Machine-learning estimates, not calculations

* cadmium telluride (CdTe), migration of the Sr interstitial, charge state +2: ML-DFT-HSE06 migration barrier 1.1 eV
* molybdenum (Mo), migration of the C_Mo–v_Mo pair: ML-predicted DFT-r2SCAN migration barrier 1.53 eV
* tetragonal zirconium oxide (space group P4_2/nmc, tetragonal), migration of the Sn_Zr–v_Zr pair, charge state -4: estimated DFT-r2SCAN migration barrier 2.96 eV
* polar orthorhombic hafnium dioxide (space group Pca2_1, orthorhombic), migration of the Bi interstitial, charge state +5: ML-predicted DFT-r2SCAN migration barrier 2.56 eV
* SiC (space group P63mc), Au migration by the vacancy mechanism, 4H, on Si's site, paired with a vacancy of Si, charge +1: ML-DFT-HSE06 migration barrier 4.21 eV
* indium(III) phosphide (InP), migration of the Mn interstitial, charge state +3: ML-predicted DFT-r2SCAN migration barrier 1.24 eV
* bulk 2H-tungsten diselenide (space group P6_3/mmc, hexagonal), migration of the I interstitial, charge state -1: ML-estimated DFT-r2SCAN migration barrier 1.19 eV
* BN (space group P63/mmc), Sr migration by the interstitial mechanism, hexagonal, charge +2: surrogate DFT-r2SCAN migration barrier 0.73 eV
* gallium(III) nitride (GaN), migration of the Sr interstitial, charge state +2: surrogate DFT-r2SCAN migration barrier 1.16 eV
* aluminum nitride (AlN), migration of the Lu_Al–v_Al pair, charge state -3: ML-estimated DFT-r2SCAN migration barrier 2.85 eV
* Si (space group Fd-3m), Cr migration by the interstitial mechanism, diamond-cubic, charge +1: ML-predicted DFT-r2SCAN migration barrier 0.8 eV
* rutile germanium oxide (space group P4_2/mnm, tetragonal), migration of the La interstitial, charge state +3: ML-DFT-HSE06 migration barrier 1.96 eV
* rock-salt zirconium mononitride (space group Fm-3m, cubic), migration of the Pd_Zr–v_Zr pair: estimated DFT-r2SCAN migration barrier 3.22 eV
* rhombohedral lanthanum aluminum oxide (space group R-3c, rhombohedral), migration of the Fe interstitial, charge state +1: surrogate DFT-r2SCAN migration barrier 1.72 eV
* zinc(II) selenide (ZnSe), migration of the Ni interstitial, charge state +2: surrogate DFT-HSE06 migration barrier 0.53 eV
* θ-aluminium oxide (space group C2/m, monoclinic), migration of the Cu_Al–v_Al pair, charge state -5: ML-predicted DFT-r2SCAN migration barrier 2.14 eV
* fluorite-type calcium fluoride (space group Fm-3m, cubic), migration of the Sc interstitial, charge state +1: ML-DFT-r2SCAN migration barrier 1.35 eV
* zinc-blende ZnS (space group F-43m, cubic), migration of the F interstitial, charge state -1: ML-DFT-r2SCAN migration barrier 1.16 eV
* ordered ferroelectric Hf0.5Zr0.5O2 (space group Pc, monoclinic), migration of the P interstitial, charge state +3: estimated DFT-HSE06 migration barrier 1.87 eV
* germanium (Ge), migration of the Ga interstitial, charge state 0: estimated DFT-r2SCAN migration barrier 0.86 eV
* hexagonal lanthanum(III) oxide (space group P-3m1, trigonal), migration of the P interstitial, charge state +1: ML-estimated DFT-r2SCAN migration barrier 1.16 eV
* GaP (space group F-43m), Y migration by the interstitial mechanism, zinc-blende, charge +1: ML-DFT-r2SCAN migration barrier 1.36 eV
* bixbyite yttrium(III) oxide (space group Ia-3, cubic), migration of the Cl interstitial, charge state +3: ML-estimated DFT-r2SCAN migration barrier 1.91 eV
* ordered zinc-blende Si0.5Ge0.5 (space group F-43m, cubic), migration of the Co interstitial, charge state 0: surrogate DFT-r2SCAN migration barrier 0.42 eV
* zircon-type ZrSiO4 (space group I4_1/amd, tetragonal), migration of the vanadium interstitial, charge state 0: ML-predicted DFT-HSE06 migration barrier 0.73 eV
* β-silicon nitride (space group P6_3/m, hexagonal), migration of the Hf interstitial, charge state 0: ML-predicted DFT-r2SCAN migration barrier 0.71 eV
* orthorhombic disilicon dinitride oxide (space group Cmc2_1, orthorhombic), migration of the B interstitial, charge state 0: estimated DFT-HSE06 migration barrier 2.08 eV
* β-gallia (space group C2/m, monoclinic), migration of the P interstitial, charge state -1: ML-DFT-HSE06 migration barrier 1.04 eV
* aluminum arsenide (AlAs), migration of the Co interstitial, charge state +1: ML-DFT-r2SCAN migration barrier 0.58 eV
* fluorite-type cobalt disilicide (space group Fm-3m, cubic), migration of the Re_Si–v_Si pair: estimated DFT-r2SCAN migration barrier 2.2 eV
* zircon-type hafnium orthosilicate (space group I4_1/amd, tetragonal), migration of the Bi interstitial, charge state +1: surrogate DFT-r2SCAN migration barrier 0.44 eV
* orthorhombic yttrium trifluoride (space group Pnma, orthorhombic), migration of the Ca interstitial, charge state +2: estimated DFT-r2SCAN migration barrier 1.6 eV